Surrogate-model predictions

Q: What does ML-r²SCAN+rVV10 give for amorphous Na77In20Fe3 oxynitride with 46% N (remark: a learned potential made the glass)?
A: The formation energy is -1.10 eV/atom.

Q: What does ML-r²SCAN+rVV10 give for amorphous Sn53Fe26Ti21 oxide (remark: a learned potential made the glass)?
A: The formation energy is -2.16 eV/atom.

Q: What does ML-r²SCAN+rVV10 give for melt-quenched amorphous HfO2-ZrO2-SiO2 (molar ratio 60:21:19) (remark: a learned potential made the glass)?
A: The formation energy is -3.56 eV/atom.

Task: estimate the ML-r²SCAN+rVV10 result for melt-quenched amorphous Al2O3–TiO2 (53.8 mol% Al2O3, 46.2 mol% TiO2) (remark: a learned potential made the glass).
Answer: formation energy -3.25 eV/atom

Q: What does ML-r²SCAN+rVV10 give for amorphous Hf44C29La15Nb12 oxide (remark: a learned potential made the glass)?
A: The formation energy is -3.23 eV/atom.

Q: What does ML-r²SCAN+rVV10 give for melt-quenched amorphous B8C10H22Si60 (mass density 1.953 g cm⁻³) (remark: a learned potential made the glass)?
A: The formation energy is 0.23 eV/atom.

Q: What does ML-r²SCAN+rVV10 give for melt-quenched amorphous HfO2–Nb2O5–Ta2O5 (57.1 mol% HfO2, 26.4 mol% Nb2O5, 16.4 mol% Ta2O5) (remark: a learned potential made the glass)?
A: The formation energy is -3.21 eV/atom.

Q: What does ML-r²SCAN+rVV10 give for amorphous La68Hf27Fe5 oxynitride with 52% N (remark: a learned potential made the glass)?
A: The formation energy is -2.51 eV/atom.